Machine-learning estimates, not calculations

Formula; Space group; System; Method; Result
alpha-quartz GeO2; P3121; one H atom in an interstitial position in the first coordination shell of a single Cl atom replacing O; surrogate HSE06; binding energy in the neutral charge state 2.45 eV
Al2O3; C2/m; vacancy-mediated W diffusion, θ-phase, on Al's site, paired with a vacancy of Al, charge 0; surrogate r2SCAN; hopping barrier for long-range diffusion 3.05 eV
baddeleyite-type HfO2; -; Re on Hf's site next to Zr on Hf's site; estimated HSE06; binding energy evaluated at mid-gap 0 eV
Hf0.5Zr0.5O2 in hafnia's polar orthorhombic form, with Hf and Zr in alternate (001) planes; -; Cd on Hf's site next to Y on Hf's site; ML-estimated HSE06; charge-conserving binding energy for Cd_Hf(0) + Y_Hf(0) → Cd_Hf–Y_Hf(0) 0.67 eV